Machine-learning estimates for possibly hypothetical materials (not simulated directly)

crystal  symmetry  functional  resistivity at 300 K [μΩ cm]
GdNi2Sn2  I4/mmm  ML-PBEsol  27
AcAl3Fe2  P3m1  ML-r2SCAN  77
AgFeMnPdPt8Rh16  Fm-3m  ML-r2SCAN  20
ErAs  Fm-3m  ML-r2SCAN  25
hexagonal Laves phase CaMg2  -  ML-r2SCAN  12
Ga3LaPdRu  Cmcm  ML-PBEsol  47
ordered Al0.5Ga0.5CrGe  P3212  ML-r2SCAN  102
CPt3Te  P2/m  ML-r2SCAN  25
Ga3Hf  I4/mmm  ML-r2SCAN  12
NPdTa  P4/nmm  ML-PBEsol  18
Mn3Si4  P-4  ML-PBEsol  149
Ta3WRe2C  Fd-3m  ML-PBEsol  68
CdRu2Y3  P4/mmm  ML-r2SCAN  13
Ba2Cs6Pd  P-3m1  ML-r2SCAN  32
Cu6CoGeS8  I4mm  ML-r2SCAN  62
PdPtSe3  P2/c  ML-PBEsol  44
NaNiSb4Si2  P4/mmm  ML-PBEsol  31
AlNb3Sc2Si4SrZn2  Imm2  ML-r2SCAN  68
Pt5Zr  P6/mmm  ML-r2SCAN  27
As16ScTi7  Pnma  ML-r2SCAN  83
BBeHf2Se  P63/mmc  ML-r2SCAN  17
PtS4Sc6  Cmcm  ML-PBEsol + SOC  83
Al9Au3GeSc2Si  Pmmm  ML-r2SCAN  18
CoFePt3  P21/m  ML-PBEsol  12